Within ML-DFT-r2SCAN, a crystalline Hf$_{3}$Re gate electrode on Al$_{2}$O$_{3}$ (remark: a learned potential made the glass) is found to have an unrelaxed W$_{sep}$ of 4.1 J/m².

the Sr$_{0.5}$Pb$_{0.5}$TiO$_{3}$–SrSn$_{0.5}$Ti$_{0.5}$O$_{3}$ heterointerface grown on NdGaO$_{3}$(001) was studied in an ML model of a dielectric-dependent hybrid + spin-orbit coupling (remark: this method failed a lab check), where its E$_{c}$(SrSn$_{0.5}$Ti$_{0.5}$O$_{3}$) - E$_{c}$(Sr$_{0.5}$Pb$_{0.5}$TiO$_{3}$) equals 1.3 eV.

Sr2CdSe3 [Pnma] was studied in ML-r2SCAN+rVV10, where its Tr(κ$_{L}$)/3 of the isotopically pure material at 300 K (BTE, r2SCAN functional) equals 1.4 W/(m K).

the SnO(001)–Ni(111) interface was studied in ML-r2SCAN+rVV10 (remark: this method failed a lab check), where its interfacial work of separation equals 1.8 J/m².

ordered CuTe$_{0.75}$S$_{0.25}$ [Pmn2$_{1}$] was studied in ML-DFT-HSE06, where its predicted band gap equals 0.0 eV.

Within ML-r2SCAN+rVV10, AuLa$_{4}$Cl$_{3}$ [I4/mmm] is found to have a predicted band gap of 0.0 eV.

RuMn$_{3}$Sr$_{6}$O$_{14}$(100) [Amm2] was studied in ML-BEEF-vdW, on RPBE's structures, where its BEEF-vdW hydrogen adsorption energy E$_{ads}$ equals -1.0 eV.

melt-quenched amorphous Se$_{82}$S$_{13}$Ge$_{5}$ was studied in ML-r2SCAN+rVV10 (remark: a learned potential made the glass), where its gravimetric density equals 3.9 g/cm³.

Within ML-DFT-r2SCAN, GeV$_{2}$O$_{7}$(301) [Pnma] (from the bulk band edges) is found to have an ionization energy of 9.2 eV.

The (111) surface of Sr2BiMoO4(PO4) [Ibca] (from the bulk band edges) was studied in ML-DFT-r2SCAN, where its ionization energy equals 5.7 eV.

Within ML-r2SCAN+rVV10 with HSE06 band edges, monolayer α-In2Se3 (tetrahedral In down) on Al(100) (remark: this method failed a lab check) is found to have an n-SBH of 0.3 eV.

melt-quenched amorphous Te$_{39}$Se$_{38}$Sb$_{12}$Ga$_{11}$ was studied in ML-DFT-r2SCAN (remark: a learned potential made the glass), where its low-frequency dielectric constant equals 28.

LaSr3As3 [Cm] was studied in ML-r2SCAN+rVV10, where its modulus of elasticity in shear equals 27 GPa.

VSr$_{2}$N$_{3}$ [P-62m] was studied in ML-DFT-r2SCAN, where its Tr(κ$_{L}$)/3 of the isotopically pure material at 300 K (BTE, r2SCAN functional) equals 3.0 W/(m K).

Within ML-r2SCAN+rVV10, SiGeS3 [P21/c] (remark: without LO-TO splitting) is found to have a highest Γ-point phonon frequency of 590 cm-1.

Within ML-DFT-r2SCAN, Bi$_{2}$MgSe$_{4}$(100) [Fd-3m] is found to have a H$_{2}$O adsorption energy (r2SCAN) of -0.7 eV.